Provenance: each value below was estimated by a machine-learned model emulating the named method, and none was calculated or measured. Some random noise has been added.

What does ML-estimated r2SCAN+rVV10 give for the impurity-modified work of separation of YF3(010) (β-YF3 structure) coated with In(101), with 3.6e14 atoms/cm² of Cl at the boundary (remark: this method failed a lab check: a work of adhesion's change between two substrates)? about 0.2 J/m2.
The table lists the ML-estimated r2SCAN work of separation (relaxed separated slabs minus the joined interface, per unit area, with the impurity on its preferred side) for the Au(111)/MoB(112) (α-MoB structure) junction incorporating N impurities at 9.5e14 cm⁻² (remark: not checked against measurements) as about 0.6 J/m².
The ML-estimated r2SCAN value of the work of separation (relaxed, with the impurity staying on whichever surface gives the lower energy) for TaN-ended Ta2N(10-11) (ε-Fe2N structure) covered first with C impurities at 1.2e15 cm⁻² and then with Mo(110) (remark: not checked against measurements) is about 2.8 J/m².
This section concerns Au(111) bonded to V-ended SrVO3(001) (cubic perovskite structure) with Mn at a dose of 8.0e14 cm^-2 in between (remark: this method has passed no lab check, and failed one on pairs that react), whose relaxed separation work (lower of the values for leaving the impurity on the film or on the substrate) in ML-estimated r2SCAN+rVV10 is about 2.6 J/m².
The ML-estimated r2SCAN+rVV10 result for the impurity-modified work of separation of Ni(111) in contact with rhombohedral trifluoride-type AlF3(11-20) across an interface containing 2.9 atoms/nm² of Mn (remark: this method failed a lab check: a work of adhesion's change between two substrates) is about 0.9 J/m².
This section concerns the Sr(001)/Ti-ended Mn5Si3-type Ti5Si3(0001) junction incorporating 9.1 atoms of Cr per square nanometre (remark: this method has passed no lab check, and failed one on pairs that react), whose impurity-modified work of separation in ML-estimated r2SCAN+rVV10 is 2.0 J/m2.
As for Hf(0001) bonded to Hf-ended HfB2(0001) (aluminium diboride structure) with Mn at 3/4 monolayer coverage in between (remark: this method has passed no lab check, and failed one on pairs that react), the impurity-modified work of separation with ML-estimated r2SCAN+rVV10 comes out at 4.27 J/m2.
